Predictions of a model fitted to DFT for possibly hypothetical materials (not calculations)

| Compound | Space group | Functional | Density-of-states mass of conduction electrons [m_0] |
|---|---|---|---|
| NaPb2Br5 | No. 14 | ML-r2SCAN+rVV10 | 1.73 |
| AgCoS2 | No. 164 | ML-DFT (r2SCAN) | 1.43 |
| Na4PtO4 | No. 87 | ML-DFT (r2SCAN) | 13.8 |
| Re4Tc2C6Cl10O15 | No. 2 | ML-r2SCAN+rVV10 | 13.5 |
| KAgHgI4 | No. 8 | ML-r2SCAN+rVV10 | 0.54 |
| Ge2F4 | No. 14 | ML-r2SCAN+rVV10 | 1.71 |
| Ba2GdUO6 | Fm-3m | ML-r2SCAN+U | 9.8 |
| K2LaSbS4 | No. 10 | ML-r2SCAN+rVV10 | 0.61 |
| Ta3SI3Cl4 | No. 156 | ML-r2SCAN+rVV10 | 4.7 |
| RbAs6O11 | No. 4 | ML-r2SCAN+U | 8.2 |
| SrCuF4 | No. 141 | ML-DFT (r2SCAN) | 27 |
| K4RuS4 | I4/m | ML-DFT (r2SCAN) | 12.0 |
| InHClF | No. 46 | ML-DFT (r2SCAN) | 0.64 |
| Ag2TiF6 | No. 162 | ML-DFT (r2SCAN) | 15.4 |
| Na2Sm2MnGeO8 | No. 2 | ML-DFT (r2SCAN) | 2.61 |
| Cs3BF6 | No. 12 | ML-DFT (r2SCAN) | 0.53 |
| Eu2(CN2)Br2 | No. 164 | ML-DFT (r2SCAN) | 0.61 |
| YBiHgO4 | No. 12 | ML-DFT (r2SCAN) | 1.03 |
| Ra2LaTaO6 | C2/m | ML-DFT (r2SCAN) | 1.27 |
| Tl2ZnCl5 | No. 8 | ML-r2SCAN+U+rVV10 | 2.8 |
| InAlTe3 | No. 148 | ML-r2SCAN+rVV10 | 0.64 |
| Mg2CdO3 | P-3m1 | ML-DFT (r2SCAN) | 0.34 |
| SmEr3S6 | No. 11 | ML-DFT (r2SCAN) | 0.80 |
| FrCaCrCl6 | No. 149 | ML-r2SCAN+U+rVV10 | 12.2 |
| SiAsN3 | No. 148 | ML-r2SCAN+rVV10 | 1.79 |
| AsSrPS4 | No. 11 | ML-r2SCAN+rVV10 | 1.61 |
| Ca8As4Se | No. 216 | ML-DFT (r2SCAN) | 1.56 |
| Li5FeMn2O8 | No. 5 | ML-r2SCAN+U | 6.2 |
| BaCuPbF7 | No. 14 | ML-DFT (r2SCAN) | 16.4 |
| Sr5As2O2 | No. 12 | ML-r2SCAN+rVV10 | 0.263 |
| La2NHTe | No. 119 | ML-DFT (r2SCAN) | 0.96 |
| BaSrAl4Rh2Se11 | No. 31 | ML-DFT (r2SCAN) | 2.63 |